Estimated by a model fitted to DFT

We ran estimated HSE06 on a defect pair of the gallium vacancy and a copper interstitial defect in wurtzite GaN (remark: shallow levels aren't counted) and found that its acceptor level (0/-) above E$_v$ is 1.47 eV. When a defect pair of a molybdenum substitutional on hafnium and a tungsten substitutional on hafnium in monoclinic HfO$_2$ in P2$_1$/c is calculated with ML-estimated HSE06, the E$_{bind}$ (> 0 is attractive) for $\mathrm{Mo_{Hf}}^{0}$ + $\mathrm{W_{Hf}}^{+}$ → ($\mathrm{Mo_{Hf}}$–$\mathrm{W_{Hf}}$)$^{+}$ is 0.11 eV. We ran surrogate HSE06 on Pt on Si's site next to interstitial N in diamond cubic Si in Fd-3m and found that its E$_{bind}$ (> 0 is attractive) for $\mathrm{Pt_{Si}}^{0}$ + $\mathrm{N_{i}}^{+}$ → ($\mathrm{Pt_{Si}}$–$\mathrm{N_{i}}$)$^{+}$ is 1.31 eV. We ran estimated HSE06 on Al on Sn's site next to Li on Sn's site in alpha-SnO in P4/nmm (remark: shallow levels aren't counted) and found that its transition level (0/2-) above E$_v$ is 0.54 eV. We ran ML-estimated HSE06 on a defect pair of a germanium substitutional on aluminum and a nickel interstitial defect in α-Al$_2$O$_3$ and found that its E$_{bind}$ (> 0 is attractive) for $\mathrm{Ge_{Al}}^{3-}$ + $\mathrm{Ni_{i}}^{0}$ → ($\mathrm{Ge_{Al}}$–$\mathrm{Ni_{i}}$)$^{3-}$ is 1.62 eV. When Te on As's site next to interstitial Be in zinc-blende GaAs in F-43m is calculated with ML-estimated HSE06, the E$_{bind}$ (> 0 is attractive) for E$_F$ at midgap is -0.47 eV. We ran ML-r2SCAN on $\mathrm{In_{i}}$ migration in rhombohedral TaLiO$_3$ in R3c (singly positive) and found that its migration barrier is 1.27 eV. We ran surrogate HSE06 on a defect pair of a silicon substitutional on tungsten and a carbon interstitial defect in tungstenite (WS$_2$) in P6$_3$/mmc (remark: shallow levels aren't counted) and found that its acceptor level (0/-) above E$_v$ is 1.45 eV. When a defect pair of a scandium substitutional on silicon and an yttrium substitutional on hafnium in HfSiO$_4$ in I4$_1$/amd is calculated with ML-predicted HSE06 (remark: shallow levels aren't counted), the double acceptor level (-/2-) below E$_c$ is 5.99 eV. We ran ML-estimated HSE06 on a defect pair of a lanthanum substitutional on aluminum and a lithium substitutional on aluminum in wurtzite AlN (remark: shallow levels aren't counted) and found that its double donor level (2+/+) above E$_v$ is 0.07 eV. When vacancy-mediated nickel diffusion on the silicon sublattice in 4H-SiC in P6$_3$mc (doubly negative) is calculated with surrogate HSE06, the migration barrier is 3.57 eV. We ran ML-predicted HSE06 on a defect pair of a boron substitutional on indium and a fluorine substitutional on phosphorus in zincblende InP in F$\bar{4}$3m and found that its E$_{bind}$ (> 0 is attractive) for E$_F$ at the CBM is 0.7 eV.